According to ML-r2SCAN meta-GGA, amorphous 62.6MgO·25.7SiO$_{2}$·11.7Sc$_{2}$O$_{3}$ (remark: a learned potential made the glass) has an estimated energy gap including band tails of 4.1 eV.

At the ML-r2SCAN with hybrid band edges level, the a-Ta$_{0.8}$Al$_{0.2}$O$_{2.3}$/single-layer MoS$_{2}$ heterojunction (remark: a learned potential made the glass; this method failed a lab check) shows a CBO (Ta$_{0.8}$Al$_{0.2}$O$_{2.3}$ minus MoS$_{2}$) of 1.2 eV.

At the ML-r2SCAN with HSE06's shift level, amorphous Ge21In8Te34Se37 (remark: a learned potential made the glass; this method failed a lab check) shows an estimated optical band gap E$_{g}$ from the Tauc plot of 0.9 eV.

According to ML-r2SCAN with HSE06's shift, amorphous Si60B32Al8 oxide (remark: a learned potential made the glass; this method failed a lab check) has an estimated optical band gap E$_{g}$ from the Tauc plot of 7.9 eV.

According to ML-r2SCAN meta-GGA, Sc2Zr2Ir3 [R-3m] has a G of 69 GPa.

At the ML-r2SCAN meta-GGA level, the (110) surface of ZnBeAlPN4 [I-4] shows an ionisation energy of 5.7 eV.

According to ML-r2SCAN+rVV10, Al(001) on ZrO2(210) (polar orthorhombic hafnia structure) (remark: this method failed a lab check) has an ideal work of separation of 1.2 J/m2.

According to ML-r2SCAN meta-GGA, tetragonal lanthanum zinc germanide (La$_{10}$ZnGe$_{5}$) [I422] has a bulk modulus B$_{0}$ of 49 GPa.

At the ML-r2SCAN meta-GGA level, monoclinic Pb$_{2}$Mg(BO$_{3}$)$_{2}$ [C2/m] shows an effective hole mass of 1.2 m₀.

At the ML-r2SCAN meta-GGA level, the (150) surface of Cs2AuBi [Cmcm] shows an ionisation energy of 2.1 eV.

At the ML-HSE06 hybrid DFT level, monoclinic strontium lithium silver fluoride (SrLiAg$_{3}$F$_{12}$) [P2$_{1}$] shows a clamped-ion dielectric permittivity ε(∞) of 2.6.

At the ML-r2SCAN with HSE06 band edges level, a Sc$_{3}$CoC$_{4}$ contact to InP(110) (remark: this method failed a lab check) shows an electron injection barrier of 0.2 eV.

At the ML-r2SCAN meta-GGA level, orthorhombic Ac-Ni-Sn compound AcNi$_{2}$Sn$_{2}$ [Fddd] shows a G of 29 GPa.

At the ML-r2SCAN meta-GGA level, the (110) cubic Os-Ta-Mg compound Os$_{2}$TaMg surface [Fm$\bar{3}$m] shows a surface energy σ of 2.7 J/m2.

According to ML-r2SCAN meta-GGA, CoSi4Sb4Rh7 [Cmm2] has an orientation-averaged linear expansion coefficient α(300 K) of 9 ×10⁻⁶ K⁻¹.

At the ML-r2SCAN+rVV10 with HSE06 band edges level, CuPd(110) on Sc2Si2O7(110) (thortveitite structure) shows an electron injection barrier of 2.3 eV.

At the ML-r2SCAN meta-GGA level, a-ZrO$_{2}$ with a crystalline Nb$_{3}$WC$_{4}$ metal gate, with 2 interfacial O atoms per nm² (remark: a learned potential made the glass) shows a rigid work of separation of 3.4 J/m2.

At the ML-r2SCAN with HSE06's shift level, a-Si$_{0.61}$Ba$_{0.23}$Mg$_{0.16}$O$_{0.644}$N$_{0.644}$ (remark: a learned potential made the glass; this method failed a lab check) shows an estimated optical band gap E$_{g}$ from the Tauc plot of 4.4 eV.

According to ML-r2SCAN meta-GGA, PdGa5 on AlGaAs2(001) has an interface energy per unit area of 0.6 J/m2.

According to ML-r2SCAN with HSE06 band edges, the point defect Va$_\text{Ru}$ in triclinic ruthenium tungsten selenide (RuW$_{2}$Se$_{4}$) [P$\bar{1}$] (remark: further charges may be stable) has a (0/−1) thermodynamic transition level above the valence band edge of 0.6 eV.

According to ML-r2SCAN with HSE06 band edges, a TiCu contact to Si(110), with Sr segregated at the interface (remark: this method failed a lab check) has an electron injection barrier of 0.3 eV.

According to ML-r2SCAN and HSE06, triclinic Sr$_{2}$Nb$_{4}$GaBiO$_{15}$ [P1] has a clamped-ion dielectric permittivity ε(∞) of 4.7.

According to ML-r2SCAN meta-GGA, a-HfO$_{2}$ with a W$_{3}$Bi metal gate (remark: a learned potential made the glass) has a rigid work of separation of 0.4 J/m2.

At the ML-r2SCAN meta-GGA level, monoclinic Ti$_{2}$GeSi [P2$_{1}$/m] shows a formation energy per atom of -0.7 eV/atom.